Machine-learning estimates, not calculations

crystal	theory	remark	work of separation [J/m2]
W5Si3(110) (I4/mcm) grown on ZrPtGe(001) (Pnma)	ML-predicted r2SCAN+rVV10	-	4
C2 Ni5Ge3(110) on P4/mmm CoPt(001)	ML-predicted r2SCAN+rVV10	-	3.8
ThNi2(0001) (P6/mmm) grown on GaAs(111)B (F-43m)	ML-predicted r2SCAN+rVV10	this method failed a lab check: work of separation	3.1
Nb2O5(100) with a Sr(111) overlayer	ML-predicted r2SCAN+rVV10	this method failed a lab check: a work of adhesion's change between two substrates	2